Values estimated by a neural network for real and hypothetical materials

Al2Ga2Pt3Rh4Au3 (Amm2) by ML-r2SCAN -> average sound velocity 2.28 km/s
Al5YHf4 (P4/mmm) by ML-r2SCAN -> average sound velocity 2.98 km/s
Mg3Au4In (I4/mmm) by ML-r2SCAN -> average sound velocity 1.69 km/s
Sn4Ni2CuMg4Ca (Ibam) by ML-r2SCAN -> average sound velocity 2.71 km/s
AlFeLaSi2 (I-4m2) by ML-r2SCAN -> average sound velocity 4.06 km/s
AlRe2Si3 (P4mm) by ML-r2SCAN -> average sound velocity 4.46 km/s
ScFeSr3O6 (R-3c) by ML-r2SCAN+U -> average sound velocity 4.14 km/s
Fe3MnHf2Ge (Cmm2) by ML-r2SCAN -> average sound velocity 3.20 km/s
Zr3Ca3C (Fd-3m) by ML-r2SCAN -> average sound velocity 3.29 km/s
Sc4P3S (I4/mmm) by ML-r2SCAN -> average sound velocity 5.19 km/s
LaBa2SbO6 (P21/c) by ML-r2SCAN -> average sound velocity 3.17 km/s
HgCa3 (Pnma) by ML-r2SCAN -> average sound velocity 1.84 km/s
Sc2Pt3Zn (P-3m1) by ML-r2SCAN -> average sound velocity 1.55 km/s
MnAg3Sc4 (P4/mmm) by ML-r2SCAN -> average sound velocity 2.64 km/s
Al2Sr3As4 (C2/c) by ML-r2SCAN+rVV10 -> average sound velocity 2.94 km/s
CaYPt2As2 (P-3m1) by ML-r2SCAN -> average sound velocity 2.38 km/s
Zr6Ti9Ge4B6 (R3m) by ML-r2SCAN -> average sound velocity 4.51 km/s
Zn2Ir2YLa (P-3m1) by ML-r2SCAN -> average sound velocity 1.81 km/s
Li3LaAs2 (Pbcn) by ML-r2SCAN -> average sound velocity 3.20 km/s
NiGa2Al11Mg5Ca (P4/mmm) by ML-r2SCAN -> average sound velocity 3.87 km/s
Sr3Si2SnAs6 (C2/m) by ML-r2SCAN -> average sound velocity 2.52 km/s
Y3Si2S8Br (C2/c) by ML-r2SCAN -> average sound velocity 2.80 km/s
Zn8Cu6Mg (R-3) by ML-r2SCAN -> average sound velocity 2.54 km/s
caesium arsenide (Cmcm) by ML-r2SCAN+rVV10 -> average sound velocity 1.27 km/s
Fe5WTi4 (P4/mmm) by ML-r2SCAN -> average sound velocity 3.63 km/s
Ti4CuSbPd10 (I-4m2) by ML-r2SCAN -> average sound velocity 2.67 km/s
Zn4AlCa2Si3 (P-4m2) by ML-r2SCAN -> average sound velocity 3.62 km/s
GeCo2Ni (I4/mmm) by ML-r2SCAN -> average sound velocity 3.26 km/s
Ni5Pd4Pt (P4/mmm) by ML-r2SCAN -> average sound velocity 2.85 km/s
lanthanum dicyanamide (Pn-3m) by ML-r2SCAN -> average sound velocity 2.84 km/s
Na3Ga20 (Cmmm) by ML-r2SCAN -> average sound velocity 2.25 km/s
PdAu2Sn2Sb2 (C2/m) by ML-r2SCAN -> average sound velocity 1.83 km/s